Surrogate-model predictions

With surrogate HSE06 hybrid DFT, we obtain for Nb on Ga's site next to interstitial Cu in wurtzite GaN [P63mc] a pairing energy (positive means attraction) for Nb_Ga (q = 0) + Cu_i (q = -1) -> (Nb_Ga-Cu_i) (q = -1) of 0.97 eV.